According to ML-HSE06 hybrid DFT, substitutional Cr on the Li site (CrLi) in Li3BS3 (Pnma) (remark: further charges may be stable) has a trap level E_t − E_v (+1/0) of 2.27 eV.

According to ML-r2SCAN with HSE06 band edges, substitutional Te on the As site (TeAs) in monoclinic CoAs2 (remark: further charges may be stable) has a trap level E_t − E_v (+1/0) of 0.40 eV.

According to ML-r2SCAN with HSE06 band edges, F on O's site in SnGeO4 (I41md) (remark: further charges may be stable) has a trap level E_t − E_v (+1/0) of 3.03 eV.

At the ML-r2SCAN+rVV10 with HSE06 band edges level, the H interstitial (H_i) in AgCdInSe3 (Cm) (remark: further charges may be stable) shows a trap level E_t − E_v (+1/0) of 0.72 eV.

At the ML-HSE06 hybrid DFT level, the H interstitial (H_i) in InAlN2 (Pmc21) (remark: further charges may be stable) shows a trap level E_t − E_v (+1/0) of 2.47 eV.

According to ML-r2SCAN+rVV10 with HSE06 band edges, a S-on-Tl antisite (STl) in Tl5AcS4 (P1) (remark: further charges may be stable) has a trap level E_t − E_v (+1/0) of 0.48 eV.

According to ML-r2SCAN with HSE06 band edges, an O-on-P antisite (OP) in Cs3PO4 (P21/m) (remark: further charges may be stable) has a trap level E_t − E_v (+1/0) of 1.63 eV.

At the ML-HSE06 hybrid DFT level, a vacant Zn site (VZn) in Ca2ZnPdO5 (Cmc21) (remark: further charges may be stable) shows a trap level E_t − E_v (+1/0) of 0.58 eV.

At the ML-DD-RSH-CAM level, a vacant K site (VK) in KNaTcBr6 (P-31c) (remark: further charges may be stable) shows a trap level E_t − E_v (+1/0) of 0.93 eV.

At the ML-HSE06 hybrid DFT level, substitutional Nb on the Zr site (NbZr) in ZrSeO3 (C2/m) (remark: further charges may be stable) shows a trap level E_t − E_v (+1/0) of 1.98 eV.

At the ML-r2SCAN with HSE06 band edges level, a vacant In site (VIn) in AgInSe2 (I-42d) (remark: further charges may be stable) shows a trap level E_t − E_v (+1/0) of 0.26 eV.

At the ML-r2SCAN+rVV10 with HSE06 band edges level, an Al self-interstitial (Al_i) in InAlP2 (R3m) (remark: further charges may be stable) shows a trap level E_t − E_v (+1/0) of 2.04 eV.

According to ML-r2SCAN with HSE06 band edges, Si on Ga's site in GaScO3 (Pna21) (remark: further charges may be stable) has a trap level E_t − E_v (+1/0) of 5.13 eV.

According to ML-r2SCAN+rVV10 with HSE06 band edges, substitutional Cr on the Nb site (CrNb) in KCu2NbSe4 (Ama2) (remark: further charges may be stable) has a trap level E_t − E_v (+1/0) of 0.37 eV.

At the ML-DD-RSH-CAM level, interstitial Se in LiInSe2 (I-42d) (remark: further charges may be stable) shows a trap level E_t − E_v (+1/0) of 0.85 eV.

At the ML-DD-RSH-CAM level, substitutional vanadium on the In site in BaIn2O4 (P21/c) (remark: further charges may be stable) shows a trap level E_t − E_v (+1/0) of 2.78 eV.

At the ML-DD-RSH-CAM level, interstitial O in Ta2O5 (C2/c) (remark: further charges may be stable) shows a trap level E_t − E_v (+1/0) of 2.37 eV.

According to ML-r2SCAN with HSE06 band edges, S on N's site in GaAl2N3 (Cm) (remark: further charges may be stable) has a trap level E_t − E_v (+1/0) of 4.48 eV.

At the ML-HSE06 hybrid DFT level, a vacant O site (VO) in ZrO2 (Pnnm) (remark: further charges may be stable) shows a trap level E_t − E_v (+1/0) of 4.17 eV.

At the ML-HSE06 hybrid DFT level, substitutional F on the Te site (FTe) in BaTe3 (P-421m) (remark: further charges may be stable) shows a trap level E_t − E_v (+1/0) of 0.51 eV.

At the ML-HSE06 hybrid DFT level, substitutional Te on the Sb site (TeSb) in Y3SbO7 (P-1) (remark: further charges may be stable) shows a trap level E_t − E_v (+1/0) of 3.39 eV.

At the ML-r2SCAN with HSE06 band edges level, substitutional Sr on the Ag site (SrAg) in Ag2InAlO4 (P-3m1) (remark: further charges may be stable) shows a trap level E_t − E_v (+1/0) of 2.00 eV.

According to ML-r2SCAN+rVV10 with HSE06 band edges, substitutional Co on the Zn site (CoZn) in MgZnSe2 (P3m1) (remark: further charges may be stable) has a trap level E_t − E_v (+1/0) of 0.18 eV.

According to ML-DD-RSH-CAM, Ni on In's site in CdIn4As4Se (Cm) (remark: further charges may be stable) has a trap level E_t − E_v (+1/0) of 0.01 eV.

According to ML-HSE06 hybrid DFT, substitutional I on the Te site (ITe) in TeSe2 (R-3m) (remark: further charges may be stable) has a trap level E_t − E_v (+1/0) of 0.43 eV.

At the ML-r2SCAN with HSE06 band edges level, the H interstitial (H_i) in In2MoO6 (Pmn21) (remark: further charges may be stable) shows a trap level E_t − E_v (+1/0) of 2.85 eV.

At the ML-DD-RSH-CAM level, substitutional In on the Zn site (InZn) in ZnAu2F8 (P21/c) (remark: further charges may be stable) shows a trap level E_t − E_v (+1/0) of 4.58 eV.

At the ML-HSE06 hybrid DFT level, interstitial Ge in GeSi2N4 (P21/m) (remark: further charges may be stable) shows a trap level E_t − E_v (+1/0) of 3.33 eV.

According to ML-r2SCAN+rVV10 with HSE06 band edges, a Mg-on-Cd antisite (MgCd) in CuMgCdInSe4 (Pc) (remark: further charges may be stable) has a trap level E_t − E_v (+1/0) of 0.01 eV.

At the ML-HSE06 hybrid DFT level, Ba on K's site in K2GaSnSb3 (C2) (remark: further charges may be stable) shows a trap level E_t − E_v (+1/0) of 0.70 eV.

According to ML-DD-RSH-CAM, a Lu-on-Ra antisite (LuRa) in RaLu2O4 (Cmcm) (remark: further charges may be stable) has a trap level E_t − E_v (+1/0) of 5.40 eV.

At the ML-HSE06 hybrid DFT level, substitutional N on the S site (NS) in BaS2 (C2/c) (remark: further charges may be stable) shows a trap level E_t − E_v (+1/0) of 1.01 eV.